{"formula": "Fm-3m AgBr(100) on Pm-3m BaSnO3(100)", "xc": "ML-r²SCAN+rVV10 with HSE06 band edges", "valence offset (film less substrate) [eV]": 1.6}
{"formula": "Cs₂HgO₂(001) on a BaAl₂O₄(0001) substrate", "xc": "ML-r²SCAN+rVV10 with HSE06 band edges", "valence offset (film less substrate) [eV]": 0.5}
{"formula": "Y₃Al₅O₁₂(110) on a LuNiSb(110) substrate", "xc": "ML-r²SCAN+rVV10 with HSE06 band edges", "valence offset (film less substrate) [eV]": -4.6}
{"formula": "R-3m RbSmO2(10-11) on Pnma BiF3(101)", "xc": "ML-r²SCAN+rVV10 with HSE06 band edges", "remark": "4f levels left out", "valence offset (film less substrate) [eV]": 2.0}
{"formula": "HfS₃(001) on a Ba₂ZnN₂(101) substrate", "xc": "ML-r²SCAN+rVV10 with HSE06 band edges", "valence offset (film less substrate) [eV]": -1.3}
{"formula": "R-3m KDyS2(10-14) on P-3m1 HfSe2(0001)", "xc": "ML-r²SCAN+rVV10 with HSE06 band edges", "remark": "4f levels left out", "valence offset (film less substrate) [eV]": 0.2}
{"formula": "PbSe(100) on an InVO₄(011) substrate", "xc": "ML-r²SCAN+rVV10 with HSE06 band edges", "valence offset (film less substrate) [eV]": 3.4}
{"formula": "Fm-3m CrN(100) on P4/nmm AgLaOS(102)", "xc": "ML-r²SCAN+rVV10 with HSE06 band edges", "valence offset (film less substrate) [eV]": 0.6}
{"formula": "Ca₂Si(011) on an InAs(110) substrate", "xc": "ML-r²SCAN+rVV10 with HSE06 band edges", "valence offset (film less substrate) [eV]": 0.5}
{"formula": "MnO(100) on a LaN(100) substrate", "xc": "ML-r²SCAN+rVV10 with HSE06 band edges", "valence offset (film less substrate) [eV]": -0.6}
{"formula": "monoclinic HfZrO₄(001) [ferroelectric hafnia (100)] on a RbSmO₂(10-14) substrate", "xc": "ML-r²SCAN+rVV10 with HSE06 band edges", "remark": "4f levels left out", "valence offset (film less substrate) [eV]": -0.9}
{"formula": "Ca₃Ti₂O₇(100) on a Ca₂PI(0001) substrate", "xc": "ML-r²SCAN+rVV10 with HSE06 band edges", "valence offset (film less substrate) [eV]": 0.2}
{"formula": "MnTe(10-10) on a RbNdO₂(10-14) substrate", "xc": "ML-r²SCAN+rVV10 with HSE06 band edges", "remark": "4f levels left out", "valence offset (film less substrate) [eV]": 0.2}
{"formula": "hexagonal MoTe₂(0001) on a Cu₂CdGeTe₄(001) substrate", "xc": "ML-r²SCAN+rVV10 with HSE06 band edges", "valence offset (film less substrate) [eV]": -0.6}
{"formula": "BaMg₂Sb₂(0001) on a PbTe(110) substrate", "xc": "ML-r²SCAN+rVV10 with HSE06 band edges", "valence offset (film less substrate) [eV]": 0.3}
{"formula": "Si₂CN₄(100) on a Ta₃N₅(110) substrate", "xc": "ML-r²SCAN+rVV10 with HSE06 band edges", "valence offset (film less substrate) [eV]": -0.6}
{"formula": "tetragonal BaTiO₃(110) on a trigonal SiO₂(01-11) substrate, lattice match 3", "xc": "ML-r²SCAN+rVV10 with HSE06 band edges", "valence offset (film less substrate) [eV]": 1.4}
{"formula": "Ca₂Ta₂O₇(110) on a ZnGa₂O₄(110) substrate, lattice match 2", "xc": "ML-r²SCAN+rVV10 with HSE06 band edges", "valence offset (film less substrate) [eV]": 1.8}
{"formula": "Pnma GeS(100) on P3221 SiO2(01-11)", "xc": "ML-r²SCAN+rVV10 with HSE06 band edges", "valence offset (film less substrate) [eV]": 3.7}
{"formula": "SiC(110) (F-43m) on a NdAlO₃(01-12) substrate", "xc": "ML-r²SCAN+rVV10 with HSE06 band edges", "remark": "4f levels left out", "valence offset (film less substrate) [eV]": 1.8}
{"formula": "Pnma LaYO3(110) on P-421m BaSe3(100)", "xc": "ML-r²SCAN+rVV10 with HSE06 band edges", "valence offset (film less substrate) [eV]": -1.5}
{"formula": "Ba₃SiO₅(112) on a TiCoSb(110) substrate", "xc": "ML-r²SCAN+rVV10 with HSE06 band edges", "valence offset (film less substrate) [eV]": -1.4}
{"formula": "PbSe(100) on a GaP(111)A substrate, lattice match 2", "xc": "ML-r²SCAN+rVV10 with HSE06 band edges", "valence offset (film less substrate) [eV]": 0.4}
{"formula": "LaSF(001) on a MoO₃(100) substrate", "xc": "ML-r²SCAN+rVV10 with HSE06 band edges", "valence offset (film less substrate) [eV]": 2.3}
{"formula": "MgCl₂(0001) on a rhombohedral LaAlO₃(10-14) substrate", "xc": "ML-r²SCAN+rVV10 with HSE06 band edges", "valence offset (film less substrate) [eV]": -1.6}
{"formula": "Cu₂SnS₃(010) on a Rb₂S₃(110) substrate, lattice match 2", "xc": "ML-r²SCAN+rVV10 with HSE06 band edges", "valence offset (film less substrate) [eV]": 0.2}
{"formula": "SrS₂(112) on a Cs₂S₃(010) substrate", "xc": "ML-r²SCAN+rVV10 with HSE06 band edges", "valence offset (film less substrate) [eV]": 0.7}
{"formula": "P63/mmc K3Bi(10-11) on Fm-3m BaO(100)", "xc": "ML-r²SCAN+rVV10 with HSE06 band edges", "valence offset (film less substrate) [eV]": 2.1}
{"formula": "AlSb(110) on a RbCaF₃(110) substrate", "xc": "ML-r²SCAN+rVV10 with HSE06 band edges", "valence offset (film less substrate) [eV]": 6.1}
{"formula": "CuScO₂(10-10) on a GeS(100) substrate", "xc": "ML-r²SCAN+rVV10 with HSE06 band edges", "valence offset (film less substrate) [eV]": -0.9}
{"formula": "MgPdF₆(11-20) on an In₂Si₂O₇(110) substrate", "xc": "ML-r²SCAN+rVV10 with HSE06 band edges", "valence offset (film less substrate) [eV]": -2.1}
{"formula": "InP(110) on a Cu₂CdSnS₄(001) substrate", "xc": "ML-r²SCAN+rVV10 with HSE06 band edges", "valence offset (film less substrate) [eV]": -0.1}